Crystal  Space group  Functional  Result
CaBi2SiO6  Cmc21, #36  ML-r²SCAN  electronic permittivity 4.40
Ba4PtSe3  Pm-3m  ML-HSE06  electronic permittivity 5.74
CdGaBSiAs4  P-421m, #113  ML-r2SCANh  electronic permittivity 11.0
SrAg2GeSe2S2  C2, #5  ML-r²SCAN  electronic permittivity 6.71
RhPS  P213  ML-r²SCAN  electronic permittivity 15.7
VF3·2H2O  P21/c, #14  ML-r2SCAN+U+rVV10 and HSE06  electronic permittivity 2.25
SrCo2O4  Pbcm  ML-HSE06, on the structure from r2SCAN+U  electronic permittivity 5.35
InSi2BiWO10  C2/c, #15  ML-r²SCAN  electronic permittivity by r2SCAN 4.19